Formula, Symmetry, Case, Functional, Remark, Transition level above valence band (0/-1) [eV]
C9H10EuN3O9, No. 146, O self-interstitial, ML-r²SCAN with HSE06 band edges, further charges may be stable, 2.00
Hf1 Rb2 Se3, No. 15, Rb antisite on the Hf site, ML-HSE06, further charges may be stable, 0.73
C14H18Br2N2, No. 1, Al at the C position, ML-r²SCAN with HSE06 band edges, further charges may be stable, 2.51
Sr3Ta6Si4O26, P-62m, Al on Si's site, ML-r²SCAN with HSE06 band edges, further charges may be stable, 1.26